Compound, Functional, Closest atomic contact across the interface [Å]
V2O5(001)/BaCu2O2(001) interface, ML-r²SCAN+rVV10, 1.97